ML-DFT (r2SCAN) predicts that Pr14Sc3Cd7Pd2Se14 (P3m1) (remark: 4f levels left out) has an estimated VBM–CBM gap of 0.00 eV.
ML-DFT (r2SCAN) predicts that an Au contact on GaP(110) has an interfacial energy γ of 0.74 J m-2.